Machine-learning estimates for real and hypothetical materials:

compound; functional; interface dipole potential step ΔV [eV]
Pbam Ca2SnO4(010) with a Fm-3m Rh2P(111) overlayer; ML-r2SCAN+rVV10; 0.6
Fd-3m Lu2Ti2O7(100) with a P-3m1 PtSe2(0001) overlayer; ML-r2SCAN+rVV10; -0.2
Cc Cu2GeS3(010) with a Pm-3n Nb3Au(110) overlayer; ML-r2SCAN+rVV10; -0.8
C2/c Nb2O5(001) with a P4/nmm ThOS(001) overlayer, coincidence cell 2; ML-r2SCAN+rVV10; 0.0
Pm-3m CsBr(110) on Pnma Sr2Si(100); ML-r2SCAN+rVV10; -0.9
P-31m CaSb2O6(10-11) with a Fm-3m Li3Sb(100) overlayer, coincidence cell 3; ML-r2SCAN+rVV10; -1.6
R3c Ag3AsS3(11-20) with a P42/nmc ZrO2(100) overlayer; ML-r2SCAN+rVV10; -1.1
F-43m ZnSe(110) on P-4m2 Ga2AsP(100) [zincblende (110)], fit 2; ML-r2SCAN+rVV10; -0.1
R-3 Te4O9(0001) with a R3c Ag3AsSe3(11-20) overlayer, coincidence cell 2; ML-r2SCAN+rVV10; 0.5
6H SiC(0001)B on F-43m YPtSb(110); ML-r2SCAN+rVV10; 1.2
P63mc GaN(11-20) with a R-3c IrF3(10-14) overlayer; ML-r2SCAN+rVV10; 2.2
Fm-3m NdN(100) with a P42/mnm CrO2(100) overlayer; ML-r2SCAN+rVV10; 3.2